Estimates for ideal, clean interfaces

BeAl2O4(101) covered by Ir(111)
functional: ML-estimated r²SCAN+rVV10
remark: this method failed a lab check: a work of adhesion's change between two substrates
work of interfacial separation per unit area: 1.3 J/m²

Pm-3n V3Si(111) on Fm-3m ZrO2(111)
functional: ML-estimated r²SCAN+rVV10
remark: this method failed a lab check: work of separation
interface separation energy: 1.9 J/m²